Q: What does ML-r2SCAN+rVV10 with HSE06 band edges give for the Zn (0001)/X2 oxyorthosilicate-type Y2SiO5 (−111) interface?
A: The electron Schottky barrier is 2.80 eV.

Task: estimate the ML-r2SCAN+rVV10 with HSE06 band edges result for the Bi (0001)/Zr-terminated orthorhombic perovskite-type SrZrO3 (010) interface.
Answer: electron Schottky barrier 2.63 eV

Task: estimate the ML-r2SCAN+rVV10 with HSE06 band edges result for NiAl(110) on SiO2(100) (rutile structure).
Answer: electron Schottky barrier 2.63 eV

Task: estimate the ML-r2SCAN+rVV10 with HSE06 band edges result for the Nb (110)/olivine-type BeAl2O4 (100) interface.
Answer: electron Schottky barrier 4.35 eV

Q: What does ML-r2SCAN+rVV10 with HSE06 band edges give for the Ir (001)/Si-terminated X1 oxyorthosilicate-type La2SiO5 (010) interface?
A: The electron Schottky barrier is 2.91 eV.

Q: What does ML-r2SCAN+rVV10 with HSE06 band edges give for the La (001)/rutile-type SnO2 (110) interface?
A: The electron Schottky barrier is -0.60 eV.

Q: What does ML-r2SCAN+rVV10 with HSE06 band edges give for the Ag (111)/wurtzite-type AlN (11−20) interface?
A: The electron Schottky barrier is 3.01 eV.

Q: What does ML-r2SCAN+rVV10 with HSE06 band edges give for the Au (111)/rock salt-type KBr (110) interface?
A: The electron Schottky barrier is 3.06 eV.

Task: estimate the ML-r2SCAN+rVV10 with HSE06 band edges result for the Sn (100)/scheelite-type PbWO4 (101) interface.
Answer: electron Schottky barrier 1.87 eV

Task: estimate the ML-r2SCAN+rVV10 with HSE06 band edges result for the Rh (111)/Hf-terminated orthorhombic perovskite-type SrHfO3 (010) interface.
Answer: electron Schottky barrier 2.93 eV

Q: What does ML-r2SCAN+rVV10 with HSE06 band edges give for the Au (111)/zircon-type YVO4 (110) interface?
A: The electron Schottky barrier is 0.71 eV.

Q: What does ML-r2SCAN+rVV10 with HSE06 band edges give for the Sb (0001)/rock salt-type KBr (001) interface?
A: The electron Schottky barrier is 3.12 eV.

Task: estimate the ML-r2SCAN+rVV10 with HSE06 band edges result for the Cu (001)/zircon-type ScPO4 (100) interface.
Answer: electron Schottky barrier 1.96 eV

Q: What does ML-r2SCAN+rVV10 with HSE06 band edges give for Ag(001) on CeO2(110) (fluorite structure)?
A: The electron Schottky barrier is 1.05 eV.

Task: estimate the ML-r2SCAN+rVV10 with HSE06 band edges result for the Pb (001)/scheelite-type CaWO4 (112) interface.
Answer: electron Schottky barrier 1.10 eV

Q: What does ML-r2SCAN+rVV10 with HSE06 band edges give for the TiAl (101)/thortveitite-type Y2Si2O7 (111) interface?
A: The electron Schottky barrier is 1.83 eV.